# A fitted model's guesses for real and hypothetical materials (not first-principles results)

Calculations on HfO2(011) [Pbca] on a SnSe(100) [Pnma] substrate, lattice match 2 with ML-r2SCAN+rVV10 (remark: this method failed a lab check) yield a work of separation of 0.74 J/m². Calculations on PbSe(110) [Fm-3m] on a PtSe2(0001) [P-3m1] substrate with ML-r2SCAN+rVV10 (remark: this method failed a lab check) yield a work of separation of 0.38 J/m². With ML-r2SCAN+rVV10, we obtain for HfSiO4(101) [I41/amd] on a RaF2(111) [Fm-3m] substrate (remark: this method failed a lab check) a work of separation of 1.25 J/m². Calculations on R-3m YOF(0001) on Pnma Ca2SiO4(010), fit 2 with ML-r2SCAN+rVV10 (remark: this method failed a lab check) yield a work of separation of 0.98 J/m². With ML-r2SCAN+rVV10, we obtain for AlPO4(0001) [P3121] on a KMgF3(100) [Pm-3m] substrate (remark: this method failed a lab check) a work of separation of 1.43 J/m². Calculations on CaNb2O4(011) [Pbcm] on a Ca4Sb2O(001) [I4/mmm] substrate with ML-r2SCAN+rVV10 (remark: this method failed a lab check) yield a work of separation of 1.12 J/m². With ML-r2SCAN+rVV10, we obtain for Au(111) [Fm-3m] on a BiCuS2(001) [Pnma] substrate (remark: this method failed a lab check) a work of separation of 0.86 J/m². With ML-r2SCAN+rVV10, we obtain for Zn2PN3(100) [Cmc21] on a La2Zr2O7(110) [Fd-3m] substrate (remark: this method failed a lab check) a work of separation of 0.97 J/m². With ML-r2SCAN+rVV10, we obtain for Pm-3m MgPd(100) on Ia-3 Sc2O3(100) (remark: this method failed a lab check) a work of separation of 1.54 J/m². Calculations on ZrRh3(110) [Pm-3m] on a RbLaS2(0001) [R-3m] substrate with ML-r2SCAN+rVV10 (remark: this method failed a lab check) yield a work of separation of 0.58 J/m². Calculations on TaO2(100) [P42/mnm] on a BiVO4(11-1) [C2/c] substrate with ML-r2SCAN+rVV10 (remark: this method failed a lab check) yield a work of separation of 1.20 J/m². Calculations on I4/mcm CoSn2(101) on I-42d CuInTe2(110) with ML-r2SCAN+rVV10 (remark: this method failed a lab check) yield a work of separation of 0.74 J/m².